Estimated by a model fitted to DFT

{"compound": "Ta3AlC2 (0001)/indium fluoride (0001)", "method": "ML-r²SCAN+rVV10", "remark": "this method failed a lab check: work of separation", "work per unit area to separate the interface into two free surfaces [J/m²]": 2.59}
{"compound": "Ccce AuSn4(010) on Pm-3m CuAu3(100)", "method": "ML-r²SCAN+rVV10", "work per unit area to separate the interface into two free surfaces [J/m²]": 1.88}
{"compound": "silicon (111)/chromium(III) chloride (0001)", "method": "ML-r²SCAN+rVV10", "work per unit area to separate the interface into two free surfaces [J/m²]": 0.29}
{"compound": "LaZn (110)/YbHg (100)", "method": "ML-r²SCAN+rVV10", "work per unit area to separate the interface into two free surfaces [J/m²]": 2.02}
{"compound": "P6/mmm SrPd5(10-10) on Fm-3m InTe(100)", "method": "ML-r²SCAN+rVV10", "work per unit area to separate the interface into two free surfaces [J/m²]": 2.22}
{"compound": "palladium diarsenide (100)/hexagonal cobalt (0001)", "method": "ML-r²SCAN+rVV10", "work per unit area to separate the interface into two free surfaces [J/m²]": 2.54}
{"compound": "ruthenium aluminide (110)/germanium dioxide (100) (rutile type) interface", "method": "ML-r²SCAN+rVV10", "remark": "this method failed a lab check: a work of adhesion's change between two substrates", "reversible work per unit area to separate the interface into two free surfaces [J/m²]": 1.86}
{"compound": "platinum (110)/silver pertechnetate (112)", "method": "ML-r²SCAN+rVV10", "remark": "this method failed a lab check: work of separation", "work per unit area to separate the interface into two free surfaces [J/m²]": 1.32}
{"compound": "neodymium gallate (001)/TiPtSn (110)", "method": "ML-r²SCAN+rVV10", "work per unit area to separate the interface into two free surfaces [J/m²]": 2.05}
{"compound": "aluminum (111)/Mo-terminated A15-structured trimolybdenum silicide (001) interface", "method": "ML-r²SCAN+rVV10", "remark": "this method has passed no lab check, and failed one on pairs that react", "reversible work per unit area to separate the interface into two free surfaces [J/m²]": 3.39}
{"compound": "P42/mnm RuO2(100) on P-6m2 TaN(10-10)", "method": "ML-r²SCAN+rVV10", "work per unit area to separate the interface into two free surfaces [J/m²]": 1.73}
{"compound": "Pd2Ge (11-21)/tungsten mononitride (0001)", "method": "ML-r²SCAN+rVV10", "work per unit area to separate the interface into two free surfaces [J/m²]": 4.34}